Estimates, from a fitted model

# ML-estimated cell parameter a [Å]
cubic Ba0.75La0.25FeO2.9 (Pm-3m, #221) | 3.986
tetragonal PrAl2Pd2 (I4/mmm, #139) | 4.348
hexagonal K2Fe3As3 (P-6m2, #187) | 3.901
R-3 BaPdF6 | 7.55
cubic Ca0.24Cu0.76Co2S4 (Fd-3m, #227) | 9.69
rhombohedral Co2Si3Se3 (R3, #146) | 7.42
tetragonal Sr0.94Ba0.06Fe2As2Sn0.015 (I4/mmm, #139) | 3.970
rhombohedral S3SbSi (R-3, #148) | 7.50
hexagonal Li5Pt3N3 (P-62m, #189) | 4.930
tetragonal Na2CaV2O7 (P-42_1m, #113) | 8.40
R-3m K3Ag3P2 | 5.913
R3 Co2.45Sc0.55SbO6 | 6.39
hexagonal Cs2Cu6S6 (P6_3/m, #176) | 4.985
tetragonal La0.5Ba2.5Cu3O7.1 (P4/mmm, #123) | 4.134
tetragonal Li2Y3N6 (I4/mmm, #139) | 4.379
hexagonal Li2BaSiS4 (P6_3cm, #185) | 6.80